Estimates from a network trained on simulations for real and hypothetical materials:

[ML-r2SCAN meta-GGA] Ir2Pd3Au3O10 (space group C2/m, No. 12) (remark: probably metallic, and in good metals electrons carry most of the heat): lower limit of lattice thermal conductivity = 0.821 W/m-K
[ML-r²SCAN+U] BaMnV2O8 (space group C2/m, No. 12): lower limit of lattice thermal conductivity = 1.03 W/m-K
[ML-r2SCAN meta-GGA] HfRuPt2 (space group Amm2, No. 38) (remark: probably metallic, and in good metals electrons carry most of the heat): lower limit of lattice thermal conductivity = 0.88 W/m-K
[ML-r2SCAN meta-GGA] Y4As3Se8 (space group C2/m, No. 12) (remark: probably metallic, and in good metals electrons carry most of the heat): lower limit of lattice thermal conductivity = 0.530 W/m-K
[ML-r2SCAN meta-GGA] HfNi5P4 (space group Immm, No. 71) (remark: probably metallic, and in good metals electrons carry most of the heat): lower limit of lattice thermal conductivity = 1.23 W/m-K
[ML-r2SCAN meta-GGA] Nb2PtPd (space group Cmmm, No. 65) (remark: probably metallic, and in good metals electrons carry most of the heat): lower limit of lattice thermal conductivity = 0.96 W/m-K
[ML-r2SCAN meta-GGA] LaMnAl3 (space group Pnma, No. 62) (remark: probably metallic, and in good metals electrons carry most of the heat): lower limit of lattice thermal conductivity = 0.94 W/m-K
[ML-r2SCAN meta-GGA] ZnGa2CuSn2 (space group R3m) (remark: probably metallic, and in good metals electrons carry most of the heat): lower limit of lattice thermal conductivity = 0.532 W/m-K